Surrogate-model predictions

formula  functional  remark  ideal work of separation [J/m^2]
Cmcm ZrGe2(021) on P63/mmc Dy(10-10)  surrogate r2SCAN+rVV10  -  2.7
WN(0001)/TiH2(112)  surrogate r2SCAN+rVV10  -  3.9
I4/mcm Pt3Ge(211) on Fm-3m TiN(100)  surrogate r2SCAN+rVV10  -  2.1
P-3m1 Sc2C(01-11) on Cmmm Ta5B6(010)  surrogate r2SCAN+rVV10  -  4
P63/mmc Dy(0001) on P-6m2 MoP(10-11)  surrogate r2SCAN+rVV10  -  3.7
Ag2BaGeS4(001)/AgInO2(01-12)  surrogate r2SCAN+rVV10  -  0.8
V5Si3(110)/Ag2BaSnS4(001)  surrogate r2SCAN+rVV10  this method failed a lab check: work of separation  2.7
Zr3Si(100)/LaSn3(100)  surrogate r2SCAN+rVV10  -  2.7
ScAl3(111)/LaPt2(111)  surrogate r2SCAN+rVV10  -  3
YSe(100)/AlInAs2(100) [zincblende (110)]  surrogate r2SCAN+rVV10  this method failed a lab check: work of separation  1.1
Hf(0001)/In(101)  surrogate r2SCAN+rVV10  -  2.8
ScGe(111)/AlP(110)  surrogate r2SCAN+rVV10  this method failed a lab check: work of separation  1.2
K(110)/rhombohedral LaAlO3(11-20)  surrogate r2SCAN+rVV10  this method failed a lab check: work of separation  0.6
polar orthorhombic ZrO2(100)/Rb2PtCl6(100)  surrogate r2SCAN+rVV10  -  0.2
Ge(110)/Cu2CdGeSe4(103)  surrogate r2SCAN+rVV10  -  1.2
Nb5Te4(100)/Mo(110)  surrogate r2SCAN+rVV10  -  1.6
NiTe2(0001)/Rb2TeCl6(110)  surrogate r2SCAN+rVV10  this method failed a lab check: work of separation  0.2
LiNbO2(0001)/GaPO4(0001)  surrogate r2SCAN+rVV10  -  1.9
Fe3Al(110)/Ag2SO4(011)  surrogate r2SCAN+rVV10  this method failed a lab check: work of separation  1.8
VP(10-10)/YP(100)  surrogate r2SCAN+rVV10  -  0.9
K2S(111)/RaF2(111)  surrogate r2SCAN+rVV10  -  0.3
PtCoO2(0001)/CuBS2(110)  surrogate r2SCAN+rVV10  this method failed a lab check: work of separation  3
Pd(111)/trigonal GeO2(10-11)  surrogate r2SCAN+rVV10  this method failed a lab check: work of separation  2.1
LiPd(10-10)/Nb3B2(111)  surrogate r2SCAN+rVV10  -  3.5
P21/c MoO2(100) on P6422 TaSi2(0001)  surrogate r2SCAN+rVV10  -  2.2
ZrS3(001)/SrMoO4(001)  surrogate r2SCAN+rVV10  -  0.3
Al(001) on C(001) (diamond structure)  surrogate r2SCAN+rVV10  this method failed its lab check  2.7
La(111) on RuB2(210) (ruthenium diboride structure)  surrogate r2SCAN+rVV10  this method has passed no lab check, and failed one on pairs that react  3
ScPd3(100)/CaCN2(01-12)  surrogate r2SCAN+rVV10  this method failed a lab check: work of separation  1
YPt3(111)/Ti3O(0001)  surrogate r2SCAN+rVV10  -  5.1
Sc2Te3(001)/YNiBi(110)  surrogate r2SCAN+rVV10  -  1.1
Nb5Si3(100)/W5Si3(100)  surrogate r2SCAN+rVV10  -  3.7